Crystal	Symmetry	Functional	Mean electron effective mass [electron masses]
KAg2FeO3	Pnma	ML-r²SCAN+U	0.8
In₂NpBr₄Cl₂	C2/m	ML-r²SCAN+rVV10	16
KLi₂LaN₂	P3̄m1	ML-r²SCAN+rVV10	0.7
K₄LiAgRh₂Br₁₂	P3̄m1	ML-r²SCAN+rVV10	0.9
CsCdInBr₆	P2₁2₁2₁	ML-r²SCAN+rVV10	0.6
ZnCrSiO5	P-1	ML-r²SCAN+U, without spin-orbit coupling, over all directions	1.8
Li₂MgF₄	Fd3̄m	ML-r²SCAN	0.6
CaY₂Po₄	Cmcm	ML-r²SCAN+rVV10	0.5
Ba2CaH6	Cmce	ML-r²SCAN	0.6
CsCu(CO₃)F	Pmc2₁	ML-r²SCAN	5
PbBAsO₅	P3₁	ML-r²SCAN+rVV10	1.0
MgBe10C4N2	R-3m	ML-r²SCAN	0.4
GeIrO₂(PO₄)	P2₁/c	ML-r²SCAN	0.8
ScAsSe₂S₂	C2/c	ML-r²SCAN+rVV10	0.6
Ba₈Sr₆Nb₆ZnO₃₀	C2/m	ML-r²SCAN	1.1
C₂₀H₁₆F₈I₄O₄	P1̄	ML-r²SCAN+rVV10	4
HgGaO₂	P2/m	ML-r²SCAN	0.3
WV₂O₆	Pc	ML-r²SCAN+U	3
(NH3)2·H2O	P21/c	ML-r²SCAN+rVV10	0.6
Sr₃Dy₂NpAl₃O₁₃	P2/m	ML-r²SCAN	10
BeAl₂Se₄	I4̄2m	ML-r²SCAN	0.3
FrHTe	Amm2	ML-r²SCAN+rVV10	0.3
Tc2Sb9Te3Br18Cl9	P3m1	ML-r²SCAN+rVV10	1.7
LuAlS₃	P3̄m1	ML-r²SCAN+rVV10	0.6
LiKTiF₆	P4̄m2	ML-r²SCAN	32
RuPO₄	Cmcm	ML-r²SCAN	4
Ba₂(BrO₂)₄·7H₂O	C2/c	ML-r²SCAN+rVV10	4
YAgSnSe3	P3m1	ML-r²SCAN+rVV10	0.6
SF₄	C2/c	ML-r²SCAN+rVV10	2.7
BaZnCdI₆	P2/m	ML-r²SCAN+rVV10	0.6
CsKH₂F₄	C2/c	ML-r²SCAN	0.5
RbAg₂RhF₆	R3̄	ML-r²SCAN	0.8